Estimates, from a fitted model

Table. ML-estimated energy gap [eV].
ZrAg4O4 = 2.0
Sr2PtHfO0.18S5.82 = 1.4
Al2Ru0.92Ni0.08 = 0.51
CoTaSe2 = 0.24
LaAgCs2Cl6 = 5.1
Cd4Ge0.9Sn0.1S6 = 2.5
PNa2Cu2Se4 = 2.1
GaN0.9997C0.0003 = 3.4
Ho2Sb3S5I5 = 1.9
Li0.31Na0.69AsSe2 = 1.7
GaN0.02P0.98 = 2.2
Si6P0.96As0.04 = 1.1
Sm0.8Eu0.2Fe3B4O12 = 2.6
Cl0.4I0.6 = 1.8
Na5S3 = 2.7
GaAs0.99Bi0.01 = 1.3